# Estimates from a network trained on simulations for known or invented materials (not first-principles results)

| Formula | Symmetry | Theory | Result |
|---|---|---|---|
| Ge$_{2}$WO$_{5}$ | P1 | ML-r²SCAN, quasi-harmonic to first order | r2SCAN-calculated average linear thermal expansivity at room temperature 11 10⁻⁶/K |
| V$_{2}$Fe$_{5}$ | I4/mmm | ML-r²SCAN, quasi-harmonic to first order | r2SCAN-calculated average linear thermal expansivity at room temperature 10 10⁻⁶/K |
| Ca$_{5}$WO$_{6}$ | C2/m | ML-r²SCAN+U | average linear thermal expansion coefficient at room temperature 11 10⁻⁶/K |
| Mg$_{6}$MnGa$_{2}$ | Imm2 | ML-r²SCAN, quasi-harmonic to first order | r2SCAN-calculated average linear thermal expansivity at room temperature 20 10⁻⁶/K |